Surrogate-model predictions for materials that may not exist (not calculations):

According to ML-r2SCAN+U, Ba2CrSbO6 (space group C2/m) has a mean electron mass of 0.84 m_e.
At the ML-DFT (r2SCAN) level, NaLiTiO3 (space group P1) shows a mean electron mass of 4.2 m_e.
According to ML-r2SCAN+U, CoMnY2O5 (cobalt manganese yttrium oxide) (space group P-1) has a mean electron mass of 2.09 m_e.
At the ML-DFT (r2SCAN) level, BaZnPH (space group P3m1) shows a mean electron mass of 0.37 m_e.